Estimates, from a fitted model

For each compound: ML-estimated highest phonon frequency ω_max [cm^-1]; ML-estimated energy of formation [eV/atom]; ML-estimated atomic volume [Å³]
Y2CdNiO5, 711 -2.7 12.5
PrAl3(YO3)4, 793 -3.8 12.1
NNbO₄, 1362 -1.5 13.5
Li₄Ge₀.₂₅Sn₀.₇₅O₄, 738 -2.2 10.1
Er₂Hf₂O₇ (erbium hafnate), 796 -3.9 12.9
C₂Li₂Pt, 1855 -0.17 13.3
CePtO3, 605 -2.3 13.2
CeN₂, 867 -1.3 13.0
Ni₀.₁Pd₀.₉Se₂ (P3̄m1, #164), 265 -0.29 21
Ca2Ta4TiO14, 907 -3.2 12.2
Rb₁.₉₅Na₀.₀₅PdC₂, 1900 -0.02 26
BaBr₄H₂K₂O, 1522 -1.8 26
Cr₂K₂O₈Sr, 928 -2.3 15.2
Ca₃Ge₆N₂O₁₂, 949 -2.1 12.8
Br₇CsRb₂Sn, 212 -1.5 37
Fe₁.₉₅Ti₀.₀₅O₃, 656 -1.7 10.2
S₄SbV, 444 -0.57 21
LiBa0.05Ag2.95Ir2O6, 706 -0.8 12.7
In₀.₁Ga₀.₉As, 270 -0.39 23
TaN0.279C0.651, 650 -0.9 11.0
Mn₂Se₆Zr, 253 -0.9 23
CeMnNi, 258 -0.30 18.2
Rb2PtBr6, 238 -1.2 32
Ca3SbP, 270 -1.2 28
O₆Pb₂TeZn, 727 -1.4 13.0
CsNaO, 341 -1.3 22
TaSiN, 614 -0.9 12.0
Co₂In, 245 0.06 13.7
K₂Sr₀.₅₇Ba₀.₄₃CdSb₂, 181 -0.71 35
Gd₂Hf₂O₁₃Y₄, 743 -3.9 13.7
Nd₆O₃₉W₁₀, 967 -2.7 14.9
Cu₂N₄Ti₃, 664 -1.1 10.4